Task: estimate the ML-DFT (r2SCAN) result for Y2ZrSi2 [P4/mbm, No. 127].
Answer: E_form -0.78 eV/atom